Predictions of a model fitted to DFT for real and hypothetical materials (not simulated directly):

Calculations on amorphous Te-Sb-Ge (37 at.% Sb and 10 at.% Ge, balance Te) with ML-r²SCAN+rVV10 (remark: a learned potential made the glass) yield a Young's modulus of 21.8 GPa.
Calculations on amorphous Ni41Ga59 with ML-r²SCAN (remark: a learned potential made the glass; the modulus is about 15% above a fully relaxed glass's) yield a Young's modulus of 98 GPa.
With ML-r²SCAN+rVV10, we obtain for amorphous barium zirconium oxide (Zr/(Ba+Zr) = 0.41) (remark: a learned potential made the glass) a Young's modulus of 57 GPa.
Calculations on Nb-W-Zr-Ni glass (15 at.% W, 4 at.% Zr and 3 at.% Ni, balance Nb) with ML-r²SCAN (remark: a learned potential made the glass; the modulus is about 15% above a fully relaxed glass's) yield a Young's modulus of 109 GPa.
Calculations on amorphous zirconium zinc oxide (Zn/(Zr+Zn) = 0.27) with ML-r²SCAN+rVV10 (remark: a learned potential made the glass) yield a Young's modulus of 130 GPa.
With ML-r²SCAN+rVV10, we obtain for amorphous hafnium tungsten oxide (Hf₀.₈W₀.₂O₂.₂) (remark: a learned potential made the glass) a Young's modulus of 111 GPa.
With ML-r²SCAN+rVV10, we obtain for amorphous N-Fe (33 at.% Fe, balance N, mass density 2.482 g cm⁻³) (remark: a learned potential made the glass) a Young's modulus of 174 GPa.
With ML-r²SCAN, we obtain for Ni-Ir-Fe glass (33 at.% Ir and 25 at.% Fe, balance Ni) (remark: a learned potential made the glass; the modulus is about 15% above a fully relaxed glass's) a Young's modulus of 152 GPa.
Calculations on amorphous IGZO (Ga:In:Zn = 39:34:27) with ML-r²SCAN+rVV10 (remark: a learned potential made the glass) yield a Young's modulus of 104 GPa.
Calculations on amorphous strontium tellurium aluminum oxide (Te/(Sr+Te+Al) = 0.33, Al/(Sr+Te+Al) = 0.21) with ML-r²SCAN+rVV10 (remark: a learned potential made the glass) yield a Young's modulus of 50.0 GPa.
Calculations on amorphous Se-Sb-Te-S (23 at.% Sb, 23 at.% Te and 15 at.% S, balance Se) with ML-r²SCAN+rVV10 (remark: a learned potential made the glass) yield a Young's modulus of 18.8 GPa.
Calculations on amorphous SiAlON (26 at.% Si, 13.4 at.% Al, 37.6 at.% O and 23 at.% N) with ML-r²SCAN+rVV10 (remark: a learned potential made the glass) yield a Young's modulus of 155 GPa.